the tetragonal Nb21S8(110)/cubic InSb(110) interface was studied in ML-r2SCAN+rVV10 (remark: this method failed a lab check), where its separation work equals 2.37 J m⁻².
LaCaSbO [P4/nmm] was studied in ML-HSE06 with spin-orbit coupling where it matters, averaged at 300 K, over all directions, where its avg. mh* at the HSE06 level equals 0.301 mₑ.
Rb3Sc2Be2VS11 [P63] was studied in ML-DFT (r2SCAN), where its bulk modulus B0 equals 25.1 GPa.
Within ML-r2SCAN+rVV10, C5H6Cl2GaP [P-1] is found to have a valence-band hole effective mass of 6.2 mₑ.
BeScAlTiO6 [P212121] was studied in ML-DFT (r2SCAN), where its E_form equals -3.36 eV atom⁻¹.
Within ML-r2SCAN+rVV10, ordered Na0.25Rb0.75Br [Cmmm] is found to have an E_form of -1.93 eV atom⁻¹.
The (011) surface of Ta4WS4 [F222] was studied in ML-DFT (r2SCAN), where its E_vac − EF equals 4.10 eV.
Within ML-DFT (r2SCAN), Ba3Y2Zn3Se8S2 [Pnma] (temperature: 300) is found to have an isotope-pure κph at T = 300 K, averaged over directions (BTE, r2SCAN) of 1.01 W/(m K).